Surrogate-model predictions (not simulated directly)

1. monoclinic CsRbHfO3 (No. 11): ML-HSE06 hybrid DFT estimated band gap 4.84 eV
2. rhombohedral Hf2CBi2 (No. 166), V_C migration, path: the easiest: ML-r²SCAN on a learned potential's paths E_m 2.15 eV
3. trigonal Be2STe (No. 156): ML-HSE06 with spin-orbit coupling estimated band gap 2.03 eV
4. (1 0 1) orthorhombic CoRhIrS4 surface (No. 74): ML-r²SCAN+rVV10 ionization potential 5.16 eV
5. (0 1 0) orthorhombic Sm(OH)2Cl surface (No. 62), from the bulk band edges: ML-r2SCAN meta-GGA (remark: 4f levels left out) ionization potential 7.38 eV
6. (0 1 0) monoclinic CaGeAs surface (No. 11): ML-r²SCAN+rVV10 surface energy per unit area 0.66 J/m2
7. trigonal V4In2CN (No. 164): ML-r2SCAN meta-GGA formation energy from the elements -0.56 eV/atom
8. hexagonal RhAlO3 (No. 182): ML-r²SCAN, quasi-harmonic to first order r2SCAN-calculated average linear thermal expansivity at room temperature 5.1 10⁻⁶/K
9. Ge/In0.4375Ga0.5625As0.75Sb0.25 on a (001) In0.25Ga0.75As substrate: ML-HSE06+SOC (remark: this method failed a lab check) conduction band step from the first layer to the second layer -0.14 eV
10. CdS0.375Se0.5625Te0.0625/ZnS1−xSex (x = 0.875) on a (001) AlAs0.5Sb0.5 substrate: ML-HSE06+SOC (remark: this method failed a lab check) valence band step from the second layer to the first layer -0.10 eV
11. BAs(001) covered by LaIr5: ML-r2SCAN meta-GGA energy per unit interface area -0.17 J/m2
12. rhombohedral LaTi4Pd2 (No. 166): ML-r2SCAN meta-GGA bulk elastic modulus 99 GPa
13. (0 1 0) monoclinic Ag2TiO3 surface (No. 9), from the bulk band edges: ML-HSE06 hybrid DFT ionization potential 6.55 eV
14. amorphous HfO2–NiTl interface: ML-r2SCAN meta-GGA (remark: a learned potential made the glass; this method failed a lab check) effective workfunction Φ_eff 3.94 eV
15. (0001) rhombohedral LiBiS2 surface (No. 166): ML-r²SCAN+rVV10 surface energy per unit area 0.42 J/m2
16. tetragonal Mg4Zn3Ga9 (No. 122): ML-r2SCAN meta-GGA ρ(300 K) 22.1 micro-ohm cm